Surrogate-model predictions

crystal, theory, remark, work of separation per unit area [J m-2]
tetragonal Ta3B2 (100) grown on hexagonal Mg (10-11), estimated r²SCAN+rVV10, -, 2.6
cubic SrO (100) grown on rock-salt NaH (100), estimated r²SCAN+rVV10, -, 0.4
tetragonal CoGa3 (001) grown on tetragonal TiAl3 (001), estimated r²SCAN+rVV10, -, 3.6
orthorhombic CaAg (001) grown on cubic KTaO3 (110), estimated r²SCAN+rVV10, this method failed a lab check: work of separation, 1.6